Surrogate-model predictions

| Formula | Space group | Case | Method | Result |
|---|---|---|---|---|
| wurtzite AlN | P63mc | Si on N's site next to Ti on Al's site | ML-DFT-HSE06 | association energy (positive if bound) for (Si$_\text{N}$-Ti$_\text{Al}$) (q = -2) from Si$_\text{N}$ (q = -1) + Ti$_\text{Al}$ (q = -1) -0.06 eV |
| alpha-SnO | P4/nmm | C-vacancy pair (C$_\text{Sn}$–V$_\text{O}$) | ML-predicted DFT-HSE06 | association energy (positive if bound) for (C$_\text{Sn}$-V$_\text{O}$) (q = +2) from C$_\text{Sn}$ (q = 0) + V$_\text{O}$ (q = +2) 0.94 eV |
| diamond-cubic Ge | - | Zn-H pair (Zn$_\text{Ge}$–H$_\text{i}$) | ML-predicted DFT-HSE06 | association energy (positive if bound) for (Zn$_\text{Ge}$-H$_\text{i}$) (q = -1) from Zn$_\text{Ge}$ (q = -2) + H$_\text{i}$ (q = +1) 1.1 eV |
| sinoite (Si$_{2}$N$_{2}$O) | - | Na-S pair (Na$_\text{Si}$–S$_\text{O}$) | surrogate DFT-HSE06 | association energy (positive if bound) for (Na$_\text{Si}$-S$_\text{O}$) (q = +1) from Na$_\text{Si}$ (q = +1) + S$_\text{O}$ (q = 0) 4.01 eV |
| C | Fd$\bar{3}$m | B-Be pair (B$_\text{C}$–Be$_\text{i}$) | ML-predicted DFT-HSE06 | association energy (positive if bound) for Fermi energy at the conduction band edge 0.01 eV |
| Hf1 O4 Zr1 | Pc | Mg-N pair (Mg$_\text{Zr}$–N$_\text{O}$), ordered alloy | ML-DFT-HSE06 | association energy (positive if bound) for (Mg$_\text{Zr}$-N$_\text{O}$) (q = -3) from Mg$_\text{Zr}$ (q = -2) + N$_\text{O}$ (q = -1) -0.61 eV |
| monoclinic Ga$_{2}$O$_{3}$ | - | C-Ge pair (C$_\text{O}$–Ge$_\text{Ga}$) | estimated DFT-HSE06 | association energy (positive if bound) for (C$_\text{O}$-Ge$_\text{Ga}$) (q = +1) from C$_\text{O}$ (q = 0) + Ge$_\text{Ga}$ (q = +1) 0.35 eV |
| monoclinic HfO$_{2}$ | - | F-Li pair (F$_\text{O}$–Li$_\text{i}$) | ML-predicted DFT-HSE06 | association energy (positive if bound) for (F$_\text{O}$-Li$_\text{i}$) (q = +2) from F$_\text{O}$ (q = +1) + Li$_\text{i}$ (q = +1) -0.19 eV |
| rutile SnO$_{2}$ | P4$_{2}$/mnm | Si-Si pair (Si$_\text{Sn}$–Si$_\text{Sn}$) | ML-estimated DFT-HSE06 | association energy (positive if bound) for (Si$_\text{Sn}$-Si$_\text{Sn}$) (q = +1) from Si$_\text{Sn}$ (q = 0) + Si$_\text{Sn}$ (q = +1) 0.7 eV |
| wurtzite GaN | - | O-Mn pair (O$_\text{N}$–Mn$_\text{i}$) | ML-predicted DFT-HSE06 | association energy (positive if bound) for (O$_\text{N}$-Mn$_\text{i}$) (q = +2) from O$_\text{N}$ (q = +1) + Mn$_\text{i}$ (q = +1) -0.57 eV |
| diamond cubic Si | Fd$\bar{3}$m | N-Si pair (N$_\text{Si}$–Si$_\text{i}$) | ML-estimated DFT-HSE06 | association energy (positive if bound) for (N$_\text{Si}$-Si$_\text{i}$) (q = +1) from N$_\text{Si}$ (q = 0) + Si$_\text{i}$ (q = +1) 3.59 eV |
| bixbyite In$_{2}$O$_{3}$ | - | Li-Ta pair (Li$_\text{In}$–Ta$_\text{In}$) | estimated DFT-HSE06 | association energy (positive if bound) for (Li$_\text{In}$-Ta$_\text{In}$) (q = +1) from Li$_\text{In}$ (q = -1) + Ta$_\text{In}$ (q = +2) 1.23 eV |
| Ga1 In1 O4 Zn1 | P2/m | vacancy-Co pair (V$_\text{O}$–Co$_\text{i}$), ordered alloy | ML-estimated DFT-HSE06 | association energy (positive if bound) for (V$_\text{O}$-Co$_\text{i}$) (q = +1) from V$_\text{O}$ (q = 0) + Co$_\text{i}$ (q = +1) 0.54 eV |
| Hf1 O4 Si1 | I4$_{1}$/amd | La-vacancy pair (La$_\text{Hf}$–V$_\text{O}$) | ML-estimated DFT-HSE06 | association energy (positive if bound) for (La$_\text{Hf}$-V$_\text{O}$) (q = -2) from La$_\text{Hf}$ (q = -1) + V$_\text{O}$ (q = -1) 0.15 eV |
| MgO | Fm-3m | Ga on Mg's site next to interstitial Cu | ML-estimated DFT-HSE06 | association energy (positive if bound) for (Ga$_\text{Mg}$-Cu$_\text{i}$) (q = -2) from Ga$_\text{Mg}$ (q = -1) + Cu$_\text{i}$ (q = -1) 0.48 eV |
| alpha-Al$_{2}$O$_{3}$ | R$\bar{3}$c | W-O pair (W$_\text{Al}$–O$_\text{i}$) | ML-predicted DFT-HSE06 | association energy (positive if bound) for (W$_\text{Al}$-O$_\text{i}$) (q = -2) from W$_\text{Al}$ (q = 0) + O$_\text{i}$ (q = -2) 1.09 eV |